Estimated by a model fitted to DFT

Q: What does ML-HSE06 give for the first-neighbour pair formed by a single Cd atom replacing Ga and a single Sr atom replacing Ga in wurtzite GaN?
A: The neutral complex dissociation energy is 0.43 eV.

Task: estimate the ML-HSE06 result for B on Hf's site next to Li on Hf's site in monoclinic HfO2 [P21/c].
Answer: binding energy (positive if they attract) (B_Hf(+1) + Li_Hf(+1) → B_Hf–Li_Hf(+2)) 1.45 eV

Q: What does ML-HSE06 give for a single Cr interstitial adjacent to substitutional Cu on the Si site in alpha-quartz SiO2 [P3221]?
A: The neutral complex dissociation energy is 7.18 eV.

Q: What does surrogate HSE06 give for substitutional Ca on the Al site paired with one Sr atom in place of a host Al atom at nearest-neighbour distance in wurtzite AlN?
A: The binding energy (positive if they attract) (Ca_Al(0) + Sr_Al(+1) → Ca_Al–Sr_Al(+1)) is 0.51 eV.